## thallium gallium selenide (space group I4̄2d, tetragonal), at 300 K
ML-r²SCAN+rVV10 results
lattice thermal conductivity without isotope scattering: 0.5 W/m·K

## HgBe₄Te₅ (112) (space group I4̄, tetragonal)
ML-r²SCAN+rVV10 results
γ_surf: 0.5 J/m²